Approximate values: calculated results with some random noise added.

When Ni-vacancy-assisted migration of Ni-site Al in nickel disilicide (Fm-3m, cubic, fluorite-type) (remark: In r2SCAN the search met a form with two or more host atoms on other elements' sites, 3.2 eV under the path's top) is treated with approximate r2SCAN, the peak energy of the highest guest-atom jump is 3.1 eV.
When O-vacancy-assisted migration of O-site Cl in zirconium silicate (I4<sub>1</sub>/amd, tetragonal, zircon-type, 3+ charge state) is treated with approximate r2SCAN, the peak energy of the highest guest-atom jump is 3.57 eV.
Turning to Mo-vacancy-assisted migration of Mo-site vanadium in molybdenum (Im-3m, cubic, bcc), the approximate r2SCAN peak energy of the highest guest-atom jump amounts to 1.02 eV.
Next is Sn-vacancy-assisted migration of Sn-site La in tin dioxide (P4<sub>2</sub>/mnm, tetragonal, rutile, 5- charge state) (remark: The guest and the vacancy have formal charges of one sign, so they may repel, and be kept together only by the definition), where approximate HSE06 puts the peak energy of the highest guest-atom jump at about 1.3 eV.
The predicted peak energy of the highest guest-atom jump for Mg-vacancy-assisted migration of Mg-site Zn in magnesium oxide (Fm-3m, cubic, rock-salt, 2- charge state) (remark: 1 of the search's elastic bands or relaxations gave no result, which could hide a lower path), using approximate HSE06, is 0.99 eV.
Modelling Al migration by the vacancy mechanism in Ru (P63/mmc, hcp, on Ru's site, paired with a vacancy of Ru) with approximate r2SCAN, one finds that the peak energy of the highest guest-atom jump is 1.04 eV.
Here the peak energy of the highest guest-atom jump for As-vacancy-assisted migration of As-site Te in aluminum arsenide (F-43m, cubic, zinc-blende, neutral charge state) is given by approximate r2SCAN as 2.4 eV.
System: Ga-vacancy-assisted migration of Ga-site B in gallium antimonide (F-43m, cubic, zinc-blende, 3- charge state); functional: approximate r2SCAN; peak energy of the highest guest-atom jump: about 2.35 eV.
System: Re migration by the vacancy mechanism in Co (P63/mmc, hcp, on Co's site, paired with a vacancy of Co); functional: approximate r2SCAN; peak energy of the highest guest-atom jump: 0.1 eV.
Evaluating the peak energy of the highest guest-atom jump for Si-vacancy-assisted migration of Si-site As in silicon carbide (P6<sub>3</sub>mc, hexagonal, 4H, 1+ charge state) (remark: The program warned of excitonic_instability at the lowest form or on the highest hop, so an electronic state may not be the lowest; At the highest saddle the closed shell isn't the lowest electronic state; If the spin changes on the way, to 2 unpaired electrons, the barrier in r2SCAN could be as low as 5.51 eV) with approximate r2SCAN gives about 5.9 eV.
Modelling Ta-vacancy-assisted migration of Ta-site Cu in tantalum nitride (P-6m2, hexagonal, WC-type) (remark: 2 of the search's elastic bands or relaxations gave no result, which could hide a lower path) with approximate r2SCAN, one finds that the peak energy of the highest guest-atom jump is about 0.25 eV.
For reference, the approximate r2SCAN peak energy of the highest guest-atom jump for F-vacancy-assisted migration of F-site O in yttrium fluoride (Pnma, orthorhombic, orthorhombic, neutral charge state) is 0.43 eV.
Method: approximate r2SCAN; property: peak energy of the highest guest-atom jump; structure: La-vacancy-assisted migration of La-site In in lanthanum oxide (P-3m1, trigonal, hexagonal, 3- charge state); value: about 1.5 eV.
For Cu-vacancy-assisted migration of Cu-site In in copper (Fm-3m, cubic, fcc), we find the approximate r2SCAN peak energy of the highest guest-atom jump to be about 0.19 eV.
